Machine-learning estimates, not calculations

## α-Al2O3 (R-3c), Li occupying one Al site adjacent to one N atom in place of a host O atom
ML-predicted HSE06 results
energy lowering upon pairing, Li_Al(-1) + N_O(+1) → Li_Al–N_O(0): 2.34 eV